Ba3LiCa13HfCo2 (Fddd) by ML-r²SCAN -> stiffness coefficient c11 32 GPa
Ba4CaGe2 (C2/c) by ML-r²SCAN -> stiffness coefficient c11 33 GPa